Q: What does an ML model of the study of a defect (r2SCAN+rVV10, against HSE06's band edges) give for substitutional nickel on the gallium site in GaNaSeS (Cc) (remark: further charges may be stable)?
A: The formation energy of the defect with the Fermi level at mid-gap, under growth conditions that favour it is 0.89 eV.

Q: What does ML-r2SCAN with HSE06 band edges give for substitutional copper on the potassium site in orthorhombic perovskite CaKF3 (growth conditions giving the lowest defect formation energy) (remark: further charges may be stable)?
A: The energy of defect formation with the Fermi level at the gap centre is 1.04 eV.